Formula & Theory & Remark & Elastic modulus (E) [GPa] \\
\hline
Si$_{0.66}$Sc$_{0.21}$W$_{0.13}$O$_{2.025}$ glass & ML-r²SCAN+rVV10 & a learned potential made the glass & 60 \\
Si$_{0.94}$Ba$_{0.06}$O$_{x}$N$_{y}$ glass (N/(N+O) = 0.77) & ML-r²SCAN+rVV10 & a learned potential made the glass & 187 \\